Machine-learning estimates, not calculations

crystal & theory & remark & result \\
\hline
tetragonal TiGa$_{3}$(112) covered by CsCl-type NdCd(110) & ML-r2SCAN+rVV10 & - & work of separation (WoS) 2.25 J/m² \\
cubic NbN(100) covered by β′-TaRu(110) & ML-r2SCAN+rVV10 & - & work of separation (WoS) 3.42 J/m² \\
hexagonal Ho(10$\bar{1}$0) covered by β-MoTe$_{2}$(001) & ML-r2SCAN+rVV10 & - & work of separation (WoS) 1.67 J/m² \\
orthorhombic V$_{6}$Si$_{5}$(110) covered by orthorhombic BaAg$_{2}$(011) & ML-r2SCAN+rVV10 & - & work of separation (WoS) 1.72 J/m² \\
Pa-3 PdSb2(111) on Pm-3m MgAu(111) & ML-r2SCAN+rVV10 & - & work of separation (WoS) 2.49 J/m² \\
triclinic HfZrO$_{4}$(101) [baddeleyite (-101)] covered by fcc Pb(100) & ML-r2SCAN+rVV10 & this method failed a lab check: work of separation & work of separation (WoS) 0.6 J/m² \\
orthorhombic ScSi(001) covered by fcc Ac(111) & ML-r2SCAN+rVV10 & - & work of separation (WoS) 1.87 J/m² \\
orthorhombic V$_{6}$Si$_{5}$(110) covered by tetragonal Hf$_{5}$Te$_{4}$(110) & ML-r2SCAN+rVV10 & - & work of separation (WoS) 1.72 J/m² \\
scheelite-type CaZnF$_{4}$(001) covered by tetragonal Y$_{2}$BiO$_{2}$(001) & ML-r2SCAN+rVV10 & this method failed a lab check: work of separation & work of separation (WoS) 2.6 J/m² \\
tetragonal Cu$_{2}$HgSiTe$_{4}$(001) covered by face-centered cubic Ni(111) & ML-r2SCAN+rVV10 & this method failed a lab check: work of separation & work of separation (WoS) 1.74 J/m² \\
Pt(001)/HfSi(111) interface & ML-r2SCAN+rVV10 & this method has passed no lab check, and failed one on pairs that react & interfacial cleavage energy 5.11 J/m² \\
hexagonal CdS(11$\bar{2}$0) covered by hexagonal CaIn$_{2}$P$_{2}$(0001) & ML-r2SCAN+rVV10 & - & work of separation (WoS) 1.07 J/m² \\